formula, symmetry, case, functional, remark, result
Ir (110) contact to single-layer α-In2Se3 (octahedral In down), -, -, ML-r2SCAN+rVV10 with HSE06 band edges, this method failed a lab check, n-type Schottky barrier -0.27 eV
GaS (0001)/cubic ZnS (110) interface, -, -, ML-r2SCAN+rVV10 with HSE06 band edges, -, VBO (film − the substrate) 0.64 eV
NiP/AlGaSb2 (110) Schottky contact, -, -, ML-DFT-r2SCAN, -, specific interface energy γi 0.84 J/m2
In2SbS, No. 123, -, ML-DFT-r2SCAN, -, predicted energy band gap 0.00 eV
HgCd2S3, No. 44, (010)-oriented surface, ML-DFT-r2SCAN, -, valence band maximum below the vacuum level 6.19 eV
Ta5Au3, No. 123, -, ML-DFT-r2SCAN, -, predicted energy band gap 0.00 eV
FrNa2TaSe4, No. 121, (110)-oriented surface, ML-DFT-r2SCAN, -, valence band maximum below the vacuum level 4.76 eV
PbS, No. 225, Cu interstitial, "an ML model of the study of a defect (r2SCAN+rVV10, against HSE06's band edges)", further charges may be stable, "energy of formation of the defect with the Fermi energy at the gap centre, in the growth limit that favours it 0.94 eV"
KPuF6, No. 148, -, ML-r2SCAN+U and HSE06, -, static dielectric constant ε0 5.88
Ta3TiV4Si4, No. 156, -, ML-DFT-r2SCAN, -, predicted energy band gap 0.00 eV
Sc13As5O32, P-1, -, ML-r2SCAN+rVV10, -, shear modulus 92 GPa
Sc2Ni3Si, No. 166, -, ML-DFT-r2SCAN, -, ΔEf -0.69 eV per atom
CaMg2As2 (0001)/InGaP2 (100) [zincblende (110)] interface, -, -, ML-r2SCAN+rVV10 with HSE06 band edges, -, VBO (film − the substrate) 0.08 eV
ZrIrIn5, No. 123, (100)-oriented surface, ML-RPBE, -, energy of hydrogen adsorption with the revised Perdew–Burke–Ernzerhof (RPBE) functional -0.27 eV
hexagonal YSi2 (10-10)/stannite Ag2CdSnS4 (110) stack, -, -, ML-r2SCAN+rVV10 with HSE06 band edges, this method failed a lab check, n-type Schottky barrier 0.19 eV
Ac3GeBiTeS3, No. 198, -, ML-GW (G0W0@r2SCAN), -, predicted energy band gap 1.54 eV
CaCoIO6, P312, -, ML-DFT-r2SCAN, -, predicted energy band gap 2.18 eV
Sc3RuRh2Ge3, No. 146, -, ML-DFT-r2SCAN, -, incompressibility 146 GPa
Na2Ni2PtSe4, No. 69, -, ML-r2SCAN+rVV10, -, electron effective mass 0.68 m₀
amorphous Si0.87Sr0.13O1.14N0.49, -, -, ML-r2SCAN+rVV10, a learned potential made the glass, elastic modulus (E) 101 GPa
Ba3V2O8 (0001)/hexagonal MoTe2 (0001) interface, -, -, ML-r2SCAN+rVV10 with HSE06 band edges, -, VBO (film − the substrate) -0.76 eV
amorphous Te0.64Ta0.36O1.96N0.15, -, -, ML-r2SCAN+rVV10, a learned potential made the glass, material density 6.28 g/cm^3
Cs2ZnGeS4, No. 70, -, ML-r2SCAN+rVV10, -, hole mass 2.38 m₀
Fe (110)/ZrO2-terminated BaZrO3 (001), -, -, ML-r2SCAN+rVV10 with HSE06 band edges, -, n-type Schottky barrier 1.34 eV
Ho2CrO5, Pnma, "neutral O vacancy, O-rich", ML-DFT-r2SCAN, -, formation energy 4.43 eV
PdMgTe, No. 129, -, ML-DFT-PBEsol, -, predicted energy band gap 0.00 eV
Cu2Sn6O15, No. 2, -, ML-r2SCAN+U, -, incompressibility 180 GPa
Nd3ReO8, No. 14, -, ML-DFT-r2SCAN, -, hole mass 6.9 m₀
NiTe2Pt2S, C2/m, -, ML-DFT-r2SCAN, -, predicted energy band gap 0.00 eV
amorphous W76Mg24, -, -, ML-DFT-r2SCAN, a learned potential made the glass; the modulus is about 15% above a fully relaxed glass's, elastic modulus (E) 149 GPa
Pd3CuGe2, No. 72, (010)-oriented surface, ML-DFT-r2SCAN, -, work function 4.65 eV
Nb (110)/W2C (101), -, -, ML-r2SCAN+rVV10, this method failed a lab check, interfacial work of separation 4.81 J/m2